Machine-learning estimates, not calculations

Compound  Method  W_sep [J m⁻²]
P63mc BeO (0001)A on a R-3 CaSnO3 (0001) substrate  ML-r2SCAN+rVV10  2.71
Pnma NiGe (001) on a P-6m2 ZrTe (11-20) substrate  ML-r2SCAN+rVV10  1.84